Surrogate-model predictions

Within ML-estimated r²SCAN+rVV10, a Ta2Se(001) (P4/nmm)/Ti2C(110) (Fd-3m) junction is found to have a work per unit area to separate the interface into two free surfaces of 1.77 J/m^2.

Mo2N(100) (anti-anatase structure) covered by Pb(111) was studied in ML-estimated r²SCAN+rVV10 (remark: this method has passed no lab check, and failed one on pairs that react), where its reversible work per unit area to separate the interface into two free surfaces equals 1.73 J/m^2.

Within ML-estimated r²SCAN+rVV10, a CaZrO3(010) (Pnma)/CuGaS2(101) (I-42d) junction is found to have a work per unit area to separate the interface into two free surfaces of 0.87 J/m^2.

a Zr(0001) (P63/mmc)/LaCd(111) (Pm-3m) junction was studied in ML-estimated r²SCAN+rVV10, where its work per unit area to separate the interface into two free surfaces equals 2.26 J/m^2.

a K3P(10-10) (P63/mmc)/TiO2(101) (I41/amd) junction was studied in ML-estimated r²SCAN+rVV10, where its work per unit area to separate the interface into two free surfaces equals 0.71 J/m^2.

P212121 Ag2SiO3(010) on R-3m KPrTe2(10-14) was studied in ML-estimated r²SCAN+rVV10, where its work per unit area to separate the interface into two free surfaces equals 1.38 J/m^2.

Within ML-estimated r²SCAN+rVV10, a TaAs(001) (I41md)/TiSi2(001) (Cmcm) junction is found to have a work per unit area to separate the interface into two free surfaces of 3.82 J/m^2.

I41md NbAs(101) on P6/mmm BaAg5(0001) was studied in ML-estimated r²SCAN+rVV10, where its work per unit area to separate the interface into two free surfaces equals 1.81 J/m^2.

Within ML-estimated r²SCAN+rVV10, a PdSb2(110) (Pa-3)/MoP(10-10) (P-6m2) junction is found to have a work per unit area to separate the interface into two free surfaces of 1.68 J/m^2.

P63/mmc Ta2AlC(0001) on P-31m BaSb2O6(10-12) was studied in ML-estimated r²SCAN+rVV10 (remark: this method failed a lab check: work of separation), where its work per unit area to separate the interface into two free surfaces equals 2.74 J/m^2.

a CaO(100) (Fm-3m)/Cs2PbCl6(100) (Fm-3m) junction was studied in ML-estimated r²SCAN+rVV10, where its work per unit area to separate the interface into two free surfaces equals 0.2 J/m^2.

P63/mmc Ru(10-10) on I41/amd NbBO4(100) was studied in ML-estimated r²SCAN+rVV10 (remark: this method failed a lab check: work of separation), where its work per unit area to separate the interface into two free surfaces equals 1.54 J/m^2.

a K2Se(110) (Fm-3m)/Li3N(10-10) (P6/mmm) junction was studied in ML-estimated r²SCAN+rVV10, where its work per unit area to separate the interface into two free surfaces equals 0.36 J/m^2.

Ca(111) on YSi(111) (CrB structure) was studied in ML-estimated r²SCAN+rVV10 (remark: this method has passed no lab check, and failed one on pairs that react), where its reversible work per unit area to separate the interface into two free surfaces equals 1.44 J/m^2.

Cmcm HfSi2(001) on I4/mmm TiAl3(101) was studied in ML-estimated r²SCAN+rVV10, where its work per unit area to separate the interface into two free surfaces equals 3.07 J/m^2.

ZnF2(100) (rutile structure) covered by V(110) was studied in ML-estimated r²SCAN+rVV10 (remark: this method has passed no lab check, and failed one on pairs that react), where its reversible work per unit area to separate the interface into two free surfaces equals 2.57 J/m^2.